Compound, Symmetry, Method, Optical anisotropy Δn
Pb₂AgCl₅, C2/c, ML-DFT-HSE06, 0.07
Y3CuO6, Ia-3, ML-DFT-HSE06, 0.06
Sc₃Y₂Sb₃SO₁₄, P3̄m1, "ML-r2SCAN, of the electrons alone, at long wavelengths", 0.04
Tl3NbSe4, I-43m, ML-DFT-HSE06, 0.00